Estimates for ideal, clean interfaces

compound & theory & remark & work of separation W$_{sep}$ [J/m^2] \\
\hline
film of CoAl (110) on Sr-ended SrVO$_{3}$ (001) & ML-predicted r2SCAN+rVV10 & this method has passed no lab check, and failed one on pairs that react & 1.09 \\
R-3m PtCoO2(0001) on R-3m Sr3P2O8(01-12) & ML-predicted r2SCAN+rVV10 & this method failed a lab check: work of separation & 1.6 \\
R-3m RbYS2(10-14) on I41/amd CaCrO4(101) & ML-predicted r2SCAN+rVV10 & - & 0.53 \\
P-6m2 WN (0001)/Ibam SiSe$_{2}$ (010) interface & ML-predicted r2SCAN+rVV10 & this method failed a lab check: work of separation & 1.68 \\